crystal	space group	functional	result
orthorhombic Ca<sub>2</sub>Cu<sub>2</sub>In	Cmmm	ML-r2SCAN	avg. Im ε<sub>inter</sub> for λ from 800 to 2500 nm 25
trigonal Al<sub>2</sub>CrMnRu<sub>2</sub>	P-3m1	ML-r2SCAN	reflectivity (550 nm) 54 %